Estimates, from a fitted model

For each compound: ML-estimated band gap [eV]; ML-estimated average volume per atom [Å³]
Ca₂Ta₃AgO₁₀: 3.72 12.83
Lu₀.₄₂Tm₀.₅₈VO₄: 3.64 12.94
As₂S₂.₅Te₀.₅: 1.80 24.7
NaNbBi₂O₆: 2.90 14.05
trigonal NaCaInF₆ (No. 163): 8.24 14.34
ZnInAlS₄: 3.46 22.3
Nb₂SiTe₃.₆O₀.₄: 0.40 24.7
Cu₀.₁Sn₀.₉O₂: 3.48 11.72